Rough figures, taken from calculations and perturbed at random

α-Al2O3, Y_Al-Zn_Al pair
functional: approximate HSE06
+2/+1 thermodynamic level (from VBM): 0.25 eV